These calculated values have been blurred a little, so none is exact

According to approximate HSE06, a vacancy on the Hf sublattice adjacent to a Zr dopant on a Hf site in polar orthorhombic HfO2 [Pca21, No. 29] (remark: the host may rearrange around Zr_Hf–v_Hf(-1); Zr_Hf–v_Hf can rearrange into a lower defect; the host may rearrange around v_Hf(-1); v_Hf can rearrange into a lower defect) has a binding energy ((Zr_Hf–V_Hf)^-1 from Zr_Hf^0 + V_Hf^-1, energy cost of separating the pair) of 0.25 eV.
At the approximate HSE06 level, a vacancy on the Ga sublattice adjacent to a Ge dopant on a Ga site in wurtzite GaN [P63mc, No. 186] shows a binding energy (neutral pair from neutral constituents, energy cost of separating the pair) of 2.85 eV.
At the approximate HSE06 level, C on O's site next to Hf on Si's site in alpha-quartz SiO2 [P3221] (remark: C_O–Hf_Si(+1) may not be converged; the host may rearrange around C_O–Hf_Si(+1)) shows a binding energy ((C_O–Hf_Si)^+1 from C_O^+1 + Hf_Si^0, energy cost of separating the pair) of 1.09 eV.
At the approximate HSE06 level, Ga on Si's site next to Ga on Si's site in 4H-SiC [P63mc] shows a binding energy (Fermi energy at the conduction band edge, energy cost of separating the pair) of -0.35 eV.
According to approximate HSE06, a Zr dopant on an Al site adjacent to a C dopant on an Al site in sapphire (Al2O3) has a binding energy (Fermi energy at mid-gap, energy cost of separating the pair) of 0.63 eV.